Surrogate-model predictions

compound, theory, remark, result
HfB₂(101̄1) [P6/mmm] with a PrMg₂(110) [Fd3̄m] overlayer, ML-predicted r2SCAN+rVV10, -, work of separation (WoS) 2.75 J/m^2
CuS(0001) [P6₃/mmc] with a LaPt₂(111) [Fd3̄m] overlayer, ML-predicted r2SCAN+rVV10, -, work of separation (WoS) 2.48 J/m^2
TiAl₃(112) [I4/mmm] with a NiSb₂(010) [Pnnm] overlayer, ML-predicted r2SCAN+rVV10, -, work of separation (WoS) 1.72 J/m^2
P4/n SrBr2(100) on P42/mnm CoF2(101), ML-predicted r2SCAN+rVV10, -, work of separation (WoS) 0.63 J/m^2
CuAlO₂(011̄2) [R3̄m] with a TaN(101̄0) [P6̄m2] overlayer, ML-predicted r2SCAN+rVV10, this method failed a lab check: work of separation, work of separation (WoS) 2.07 J/m^2
Pt(001)/B-terminated aluminium diboride-structured MgB₂(101̄4), ML-predicted r2SCAN+rVV10, "this method has passed no lab check, and failed one on pairs that react", interfacial cleavage energy 4.3 J/m^2
MgCN₂(112̄0) [R3̄m] with a HoHg(100) [Pm3̄m] overlayer, ML-predicted r2SCAN+rVV10, this method failed a lab check: work of separation, work of separation (WoS) 1.37 J/m^2
Ba₂PbO₄(112) [I4/mmm] with a CuI(101̄0) [P6₃mc] overlayer, ML-predicted r2SCAN+rVV10, -, work of separation (WoS) 0.66 J/m^2